Surrogate-model predictions

ML-r2SCAN+rVV10 gives the orthorhombic PtGe2(110)/tetragonal Cu2CdGeSe4(001) interface (remark: this method failed a lab check: work of separation) a work of separation of 0.65 J/m².
ML-r2SCAN+rVV10 gives the cubic ErSb(100)/monoclinic Hf2Te(001) interface a work of separation of 0.93 J/m².
ML-r2SCAN+rVV10 gives the TaN(10-10) [P-62m]/rhombohedral RbSmSe2(10-14) interface (remark: this method failed a lab check: work of separation) a work of separation of 1.72 J/m².
ML-r2SCAN+rVV10 predicts that the tetragonal Ta2Si(211)/orthorhombic ZrSi(010) interface has a work of separation of 3.42 J/m².
ML-r2SCAN+rVV10 predicts that the cubic ZrW2(110)/cubic LiBr(110) interface (remark: this method failed a lab check: work of separation) has a work of separation of 1.04 J/m².
ML-r2SCAN+rVV10 predicts that the cubic Pt(111)/rhombohedral MgB9N(0001) interface (remark: this method failed a lab check: work of separation) has a work of separation of 4.64 J/m².
ML-r2SCAN+rVV10 predicts that the tetragonal VNi3(001)/tetragonal SnO2(100) interface (remark: this method failed a lab check: work of separation) has a work of separation of 3.94 J/m².
ML-r2SCAN+rVV10 predicts that the orthorhombic HfSi2(021)/trigonal Ti6O(10-10) interface has a work of separation of 4.08 J/m².